compound; space group; case; theory; remark; result
NpV2PoO8; Cm; -; ML-DFT-HSE06; -; estimated VBM–CBM gap 1.48 eV
Cd0.1875Mg0.8125S/In0.375Ga0.625As0.6875Sb0.3125 on GaP(110); -; -; ML-HSE06 with spin–orbit coupling; this method failed a lab check; VBM of Cd0.1875Mg0.8125S relative to In0.375Ga0.625As0.6875Sb0.3125 -2.49 eV
LiVWO6; R-3c; -; ML-DFT-r2SCAN; -; G 52 GPa
Rb3NaPu2Br9; P-3m1; -; ML-DFT-HSE06; -; estimated VBM–CBM gap 0.00 eV
MnNi5Zn4; Cmmm; -; ML-PBEsol with spin–orbit coupling; -; ρ(300 K) 9.2 μΩ·cm
RbSr7Bi4Se2; I4/mmm; V(Sr) migration, ion charge: 2, path: the easiest; ML-r²SCAN+rVV10 on a learned potential's paths; -; activation energy for migration 0.73 eV
PbBiO3; P4mm; -; ML-HSE06, on the structure from r²SCAN+U; -; high-frequency dielectric constant (HSE06) 5.67
monolayer MoTe2 on NbSe2; -; -; ML-r²SCAN+rVV10; -; unrelaxed work of separation W_sep 0.35 J/m2
interface of In0.25Ga0.75As0.1875Sb0.8125 with GaSb grown on In0.5625Al0.4375As(001); -; -; ML-HSE06 with spin–orbit coupling; this method failed a lab check; VBM of In0.25Ga0.75As0.1875Sb0.8125 relative to GaSb -0.05 eV
CrGa3NiRu3; I4/mmm; -; ML-DFT-r2SCAN; -; formation enthalpy -0.27 eV per atom
amorphous SiO2-Ga2O3-K2O (molar ratio 86.4:11.4:2.3); -; -; ML-r²SCAN with HSE06's shift; "a learned potential made the glass; this method failed a lab check"; estimated E_Tauc 5.51 eV
a-Ho0.9Si0.1O1.55/4H-SiC gate stack; -; -; ML-r²SCAN with hybrid band edges; "a learned potential made the glass; this method failed a lab check; 4f levels left out"; electron barrier height 0.27 eV